Estimated by a model fitted to DFT

| crystal | functional | interfacial work of separation [J m-2] |
|---|---|---|
| trigonal SrMg$_{2}$Bi$_{2}$(0001)/hexagonal SrIn$_{2}$P$_{2}$(0001) | ML-predicted r2SCAN+rVV10 | 1.1 |